BaSr₂CaZr₄O₁₂ [P6₃/mmc], temperature: 300 / ML-r2SCAN / Tr(κ_L)/3 of the isotopically pure material at room temperature (BTE, r2SCAN functional): 2.18 W m-1 K-1
MgAs2O6 [C2/m], at 300 K / ML-r2SCAN / lattice thermal conductivity κ_pure of isotopically pure material: 19.1 W m-1 K-1
Ba₄NiBiO₈ [Cmmm], T = 300 K / ML-r2SCAN+U / lattice thermal conductivity κ_pure of isotopically pure material: 2.94 W m-1 K-1
AgAlCr₄S₈ [F4̄3m], T = 300 K / ML-r2SCAN / lattice thermal conductivity κ_pure of isotopically pure material: 8.7 W m-1 K-1
ordered Zn₀.₅Cd₀.₅Cl₂ [P2/m], temperature: 300 / ML-r2SCAN+rVV10 / Tr(κ_L)/3 of the isotopically pure material at room temperature (BTE, r2SCAN functional): 1.85 W m-1 K-1
ordered CdTe₀.₅Se₀.₅ [I4̄2d], T = 300 K / ML-r2SCAN / lattice thermal conductivity κ_pure of isotopically pure material: 4.1 W m-1 K-1
ScGa₇Se₂₀ [Cm], temperature: 300 / ML-r2SCAN+rVV10 / Tr(κ_L)/3 of the isotopically pure material at room temperature (BTE, r2SCAN functional): 1.86 W m-1 K-1
Nb₂Al₃Ga₃O₁₄ [Cmcm], temperature: 300 / ML-r2SCAN / Tr(κ_L)/3 of the isotopically pure material at room temperature (BTE, r2SCAN functional): 7.2 W m-1 K-1
Y4Mn2Ni3PtO15 [Fm-3], at 300 K / ML-r2SCAN+U / lattice thermal conductivity κ_pure of isotopically pure material: 5.6 W m-1 K-1
Sr3CdO4 [I4/mmm], temperature: 300 / ML-r2SCAN / Tr(κ_L)/3 of the isotopically pure material at room temperature (BTE, r2SCAN functional): 6.2 W m-1 K-1
YSb3Se6 [P21/m] / ML-r2SCAN / Tr(κ_L)/3 of the isotopically pure material at room temperature (BTE, r2SCAN functional): 1.01 W m-1 K-1
La₃WO₆Cl₃ [P6₃/m], temperature: 300 / ML-r2SCAN / Tr(κ_L)/3 of the isotopically pure material at room temperature (BTE, r2SCAN functional): 3.16 W m-1 K-1
KY₂CuS₄ [Cmcm], T = 300 K / ML-r2SCAN / lattice thermal conductivity κ_pure of isotopically pure material: 3.16 W m-1 K-1
Rb₂GeTe₂ [P2₁], T = 300 K / ML-r2SCAN+rVV10 / lattice thermal conductivity κ_pure of isotopically pure material: 0.37 W m-1 K-1
Cu6ScCr(BO3)6 [R-3], at 300 K / ML-r2SCAN+U / lattice thermal conductivity κ_pure of isotopically pure material: 4.4 W m-1 K-1
Ra4CoNbO8 [Cmmm], at 300 K / ML-r2SCAN+U / lattice thermal conductivity κ_pure of isotopically pure material: 3.8 W m-1 K-1
ordered Mg₀.₇₅Zn₀.₂₅Te [P4̄m2] / ML-r2SCAN+rVV10 / Tr(κ_L)/3 of the isotopically pure material at room temperature (BTE, r2SCAN functional): 11.1 W m-1 K-1
Li3Ga(BO3)2 [P-1], at 300 K / ML-r2SCAN / lattice thermal conductivity κ_pure of isotopically pure material: 5.2 W m-1 K-1
K₄Hf₂Zr₂S₁₁ [C2/m], T = 300 K / ML-r2SCAN+rVV10 / lattice thermal conductivity κ_pure of isotopically pure material: 1.33 W m-1 K-1
Ba₂ZrMn₃Sb₂O₁₃ [P1̄], T = 300 K / ML-r2SCAN+U / lattice thermal conductivity κ_pure of isotopically pure material: 3.6 W m-1 K-1
LiCaCrF6 [P-31c], at 300 K / ML-r2SCAN+U / lattice thermal conductivity κ_pure of isotopically pure material: 4.1 W m-1 K-1
MgCoS₂ [I4̄2d], temperature: 300 / ML-r2SCAN+rVV10 / Tr(κ_L)/3 of the isotopically pure material at room temperature (BTE, r2SCAN functional): 21.8 W m-1 K-1
Cs₃Ba₂USe₆ [C2/m], T = 300 K / ML-r2SCAN+rVV10 / lattice thermal conductivity κ_pure of isotopically pure material: 1.20 W m-1 K-1
Sc₂In₄Te₃Se₆ [P2₁/m], T = 300 K / ML-r2SCAN / lattice thermal conductivity κ_pure of isotopically pure material: 1.07 W m-1 K-1